These calculated values have been blurred a little, so none is exact

compound  symmetry  system  functional  remark  result
HfZrO4  Pc  Al occupying one Hf site adjacent to Ti at a site normally held by Hf, an ordered alloy  approximate HSE06  Al_Hf–Ti_Hf can rearrange into a lower defect  E_C − ε(-1/-2) 1.54 eV
wurtzite GaN  -  indium at a gallium site paired with a nitrogen vacancy  approximate HSE06  -  energy of the +3/+2 transition below the conduction band bottom 3.36 eV
Si-I  -  Si vacancy in the first coordination shell of an extra Li atom between lattice sites  approximate HSE06  the atom fills the vacancy  depth of the 0/-1 level below the CBM 0.26 eV
zinc-blende GaP  F-43m  nearest-neighbour pair of a vacancy left by a missing P atom and the N-on-P substitution  approximate HSE06  N_P–v_P can rearrange into a lower defect  CBM-referenced depth of ε(+1/-1) 1.53 eV
baddeleyite-type HfO2  -  complex of a La atom occupying a Hf site and a vacancy on the O site  approximate HSE06  at or just beyond a band edge in HSE06  -2/-3 transition level relative to the CBM (downward) -0.39 eV
α-Al2O3  -  Si substituting for Al  approximate HSE06  -  depth of the +1/-1 level below the CBM 1.01 eV
monoclinic ZrO2  -  C_O-Ti_Zr pair  approximate HSE06  -  transition level below conduction band (+4/+2) 2.51 eV
C  Fd-3m  nearest-neighbour configuration of the C interstitial and substitutional N on the C site  approximate HSE06  -  +1/0 thermodynamic level below the CBM 4.14 eV
bixbyite In2O3  -  single N atom replacing O immediately neighbouring Zr occupying one In site  approximate HSE06  N_O–Zr_In(+5) may not be converged; N_O–Zr_In(+3) has rearranged away from the named sites  E_C − ε(+5/+3) 1.67 eV
wurtzite AlN  -  Ge_Al-Ti_Al complex  approximate HSE06  -  CBM-referenced depth of ε(+1/-1) 1.46 eV
α-quartz SiO2  -  substitutional zirconium on the silicon sublattice beside carbon at an oxygen site  approximate HSE06  C_O–Zr_Si(-1) has rearranged away from the named sites  0/-1 thermodynamic level below the CBM 3.58 eV
crystalline InGaZnO4, with Ga and Zn ordered in rows  -  nearest-neighbor pair of N replacing an O atom and an Al_Zn substitution  approximate HSE06  -  +1/0 transition level relative to the CBM (downward) 1.65 eV
wurtzite BeO  -  boron replacing a beryllium atom  approximate HSE06  -  distance of the -1/-3 level below the conduction band 1.48 eV
beta-Si3N4  -  Mg on the Si sublattice with one O atom in an interstitial position as its nearest neighbour  approximate HSE06  Mg_Si–O_i(0) can rearrange into a lower defect; Mg_Si–O_i can rearrange into a lower defect  energy of the 0/-1 transition below the conduction band bottom 4.92 eV
diamond-cubic Ge  Fd-3m  1NN complex of one S atom in place of a host Ge atom with an interstitial O atom  approximate HSE06  at or just beyond a band edge in HSE06  0/-1 level below the conduction band minimum 0.4 eV